# Machine-learning estimates for possibly hypothetical materials (not first-principles results)

Task: estimate the ML-HSE06 result for Sn2MgI6 [C2/m, No. 12].
Answer: bandgap calculated with spin–orbit coupling (SOC) 2.51 eV

Task: estimate the ML-r2SCAN result for Y2Nd2BiP [I4mm] (remark: 4f levels left out).
Answer: bandgap calculated with spin–orbit coupling (SOC) 0.00 eV

Task: estimate the ML-HSE06 result for Rb3GaSe3 [C2/m, No. 12].
Answer: bandgap calculated with spin–orbit coupling (SOC) 3.04 eV

Task: estimate the ML-r2SCAN result for Y2Pt3AlNb4 [P-4m2].
Answer: bandgap calculated with spin–orbit coupling (SOC) 0.00 eV

Task: estimate the ML-HSE06 result for Fr2GeF6 [Fm-3m, No. 225].
Answer: bandgap calculated with spin–orbit coupling (SOC) 8.12 eV

Task: estimate the ML-r²SCAN+rVV10 result for GeTeSe4 [Imma, No. 74].
Answer: bandgap calculated with spin–orbit coupling (SOC) 0.00 eV

Q: What does ML-HSE06 give for LiTlFe2Br8 [P63/mmc, No. 194]?
A: The bandgap calculated with spin–orbit coupling (SOC) is 2.52 eV.

Q: What does ML-r2SCAN give for Pd8Pt2Bi [C2/m]?
A: The bandgap calculated with spin–orbit coupling (SOC) is 0.00 eV.

Q: What does ML-HSE06 give for HfSn5N8 [Pnma, No. 62]?
A: The bandgap calculated with spin–orbit coupling (SOC) is 1.88 eV.

Task: estimate the ML-r²SCAN+rVV10 result for CuSn2SeS4 [P-3m1, No. 164].
Answer: bandgap calculated with spin–orbit coupling (SOC) 0.00 eV

Task: estimate the ML-r2SCAN result for Nb3SeC2 [P63/mmc, No. 194].
Answer: bandgap calculated with spin–orbit coupling (SOC) 0.00 eV

Task: estimate the ML-HSE06 result for Ag2Li6RuO6 [R-3, No. 148].
Answer: bandgap calculated with spin–orbit coupling (SOC) 1.68 eV

Q: What does ML-r2SCAN give for Y3Ir2Ni2Si4 [Immm, No. 71]?
A: The bandgap calculated with spin–orbit coupling (SOC) is 0.00 eV.

Q: What does ML-r2SCAN give for YWGa2 [Pnma, No. 62]?
A: The bandgap calculated with spin–orbit coupling (SOC) is 0.00 eV.

Task: estimate the ML-r2SCAN result for Nb5Si2Sb5 [P4/nmm].
Answer: bandgap calculated with spin–orbit coupling (SOC) 0.00 eV

Task: estimate the ML-r2SCAN result for Zn12Ru3PtAu6 [I4mm, No. 107].
Answer: bandgap calculated with spin–orbit coupling (SOC) 0.00 eV